# Learned estimates of DFT results for possibly hypothetical materials (not first-principles results)

| compound | space group | system | functional | remark | result |
|---|---|---|---|---|---|
| a-Ge21Sb20Te53S6 (at.%) | - | - | an ML model of a learned potential | - | mass density (ρ) 5.57 g/cm^3 |
| Cr5FrSe8 | C2/m, No. 12 | - | ML-r2SCAN+rVV10 | - | heat of formation -0.94 eV per atom |
| monazite-type lanthanum vanadate | - | Zr atom occupying a La lattice site (Zr_La) | ML-HSE | further charges may be stable | donor level (+1/0) above E_v 3.75 eV |
| ordered Cs2In1.5Al0.5SiAs4 | P2_12_12, No. 18 | - | ML-r2SCAN+rVV10, quasi-harmonic to first order | - | α_V/3 at room temperature (r2SCAN) 15.7 10⁻⁶/K |
| CdGaInS4 | F23, No. 196 | - | ML-r2SCAN+rVV10 | - | estimated bandgap 1.77 eV |
| Ga7PdPt5Sc | P6/mmm, No. 191 | - | ML-r²SCAN | - | incompressibility 150 GPa |
| Se4W3 | R-3, No. 148 | (2-1-13) facet | ML-r²SCAN | - | surface energy per unit area 0.40 J/m² |
| BaBiCl6Cs | P4_32_12, No. 96 | - | ML-r2SCAN+rVV10 | - | conduction-band effective mass 1.47 m_0 |